Estimated by a model fitted to DFT

P21/c HfO2(10-1) on P21/m TiS3(001) by estimated r2SCAN+rVV10 → interface separation energy 0.54 J/m2
Ir4Si5(10-1) deposited on Mo3Ga(111) by estimated r2SCAN+rVV10 → interface separation energy 4.22 J/m2
Sc(0001) on ZrSiO4(100) (zircon structure) by estimated r2SCAN+rVV10 (remark: this method failed a lab check: a work of adhesion's change between two substrates) → work of interfacial separation per unit area 2 J/m2
Ta3N5(001) deposited on NaErS2(10-14) by estimated r2SCAN+rVV10 → interface separation energy 1.06 J/m2
P63/mmc TiSe(10-10) on R-3c InF3(10-14) by estimated r2SCAN+rVV10 (remark: this method failed a lab check: work of separation) → interface separation energy 1.46 J/m2
TiSi(110) deposited on TiGa3(112) by estimated r2SCAN+rVV10 → interface separation energy 2.53 J/m2
Cr3C2(001) deposited on Hf(0001) by estimated r2SCAN+rVV10 → interface separation energy 4.74 J/m2
Ru(10-11) deposited on Ti2AlN(0001) by estimated r2SCAN+rVV10 → interface separation energy 6.37 J/m2